# Machine-learning estimates (not calculations)

With ML-r2SCAN, quasi-harmonic to first order, we obtain for CoReCa (Imma) a mean linear thermal expansion coefficient at 300 K from r2SCAN of 10.3 10⁻⁶/K.